Estimated by a model fitted to DFT

Within ML-predicted r²SCAN+rVV10, Al(001) on top of rock salt-type TaC(001) (remark: this method has passed no lab check, and failed one on pairs that react) is found to have a work of separation of 1.7 J m-2.
Cmcm TaB(010) on C2/m In2Si2O7(110) was studied in ML-predicted r²SCAN+rVV10 (remark: this method failed a lab check: work of separation), where its work of separation equals 3.4 J m-2.
Within ML-predicted r²SCAN+rVV10, P-6m2 MoP(10-11) on P63/mmc Ho(10-11) is found to have a work of separation of 3.5 J m-2.
Within ML-predicted r²SCAN+rVV10, I4/m Zr5Te4(110) on Im-3m V(110) is found to have a work of separation of 2.4 J m-2.